Estimated by a model fitted to DFT

We ran ML-estimated DFT-HSE06 on interstitial O neighboring Sn replacing Hf in ferroelectric orthorhombic HfO2 and found that its association energy ((Sn_Hf–O_i)^{-2} formed from Sn_Hf^{0} + O_i^{-2}, positive means attraction) is 0.2 eV.